Values estimated by a neural network (not simulated directly):

When InPt4Ca2Ge3 in P-4m2 is calculated with ML-DFT-r2SCAN, the product of resistivity and mean free path is 14 ×10⁻¹⁶ Ω m². When CoNi4Sc2Ge3 in P-4m2 is calculated with ML-DFT-r2SCAN, the product of resistivity and mean free path is 15 ×10⁻¹⁶ Ω m². We ran ML-DFT-r2SCAN on LaAgSn2PdAu7 in F-43m and found that its product of resistivity and mean free path is 18 ×10⁻¹⁶ Ω m². When TiSc4As5 in I4/m is calculated with ML-DFT-r2SCAN, the product of resistivity and mean free path is 28 ×10⁻¹⁶ Ω m². We ran ML-DFT-r2SCAN on Pt15ZnSn4 in P4/mmm and found that its product of resistivity and mean free path is 32 ×10⁻¹⁶ Ω m². When V2HfYSb2 in I4mm is calculated with ML-DFT-r2SCAN, the product of resistivity and mean free path is 30 ×10⁻¹⁶ Ω m². We ran ML-DFT-r2SCAN on BaIn5Si4Ni2Sn3Rh2 in Cm and found that its product of resistivity and mean free path is 26 ×10⁻¹⁶ Ω m². We ran ML-DFT-r2SCAN on InPa2 in P63/mmc and found that its product of resistivity and mean free path is 13 ×10⁻¹⁶ Ω m². When NiCu2LaSr2 in Immm is calculated with ML-DFT-r2SCAN, the product of resistivity and mean free path is 20 ×10⁻¹⁶ Ω m². When Mn2Er2BaO7 in I4/mmm is calculated with ML-r²SCAN+U, the product of resistivity and mean free path is 52 ×10⁻¹⁶ Ω m². We ran ML-DFT-r2SCAN on Y3Sc3Si4Sn4Pd8 in P-4m2 and found that its product of resistivity and mean free path is 26 ×10⁻¹⁶ Ω m². When Mn5V in C2/m is calculated with ML-DFT-r2SCAN, the product of resistivity and mean free path is 15 ×10⁻¹⁶ Ω m². We ran ML-DFT-r2SCAN on Ga3Zr5 in I4/mcm and found that its product of resistivity and mean free path is 28 ×10⁻¹⁶ Ω m². When AlPd12Fe3 in P4/mmm is calculated with ML-DFT-r2SCAN, the product of resistivity and mean free path is 15 ×10⁻¹⁶ Ω m². We ran ML-DFT-r2SCAN on Au2Zr6Pd3 in P-1 and found that its product of resistivity and mean free path is 23 ×10⁻¹⁶ Ω m². When AuCo5Se8 in F-43m is calculated with ML-DFT-r2SCAN, the product of resistivity and mean free path is 51 ×10⁻¹⁶ Ω m². When ZrSc3 in P63/mmc is calculated with ML-DFT-r2SCAN, the product of resistivity and mean free path is 18 ×10⁻¹⁶ Ω m². When Bi2NiFeO6 in P21/c is calculated with ML-r²SCAN+U, the product of resistivity and mean free path is 70 ×10⁻¹⁶ Ω m². When Zr2Rh2SeS4 in Cmcm is calculated with ML-r²SCAN+rVV10, the product of resistivity and mean free path is 41 ×10⁻¹⁶ Ω m². We ran ML-DFT-r2SCAN on BaPd2SnAs in P4/nmm and found that its product of resistivity and mean free path is 15 ×10⁻¹⁶ Ω m². We ran ML-DFT-r2SCAN on Pt3Pd2Co2 in C2/m and found that its product of resistivity and mean free path is 10 ×10⁻¹⁶ Ω m². We ran ML-DFT-r2SCAN on Sr3Zr2F6 in I4/mmm and found that its product of resistivity and mean free path is 56 ×10⁻¹⁶ Ω m². We ran ML-DFT-r2SCAN on AlInCo4As2 in P-6m2 and found that its product of resistivity and mean free path is 23 ×10⁻¹⁶ Ω m². We ran ML-DFT-r2SCAN on A15 RhV3 and found that its product of resistivity and mean free path is 14 ×10⁻¹⁶ Ω m².